Estimates from a network trained on simulations for known or invented materials (not calculations)

Crystal & Theory & Valence band offset (Ba$_3$In$_2$O$_6$ relative to Al$_2$O$_3$) [eV] \\
\hline
I4/mmm Ba$_3$In$_2$O$_6$(001)/R-3c Al$_2$O$_3$(01-12) & ML-r2SCAN+rVV10 with HSE06 band edges & 0.59 \\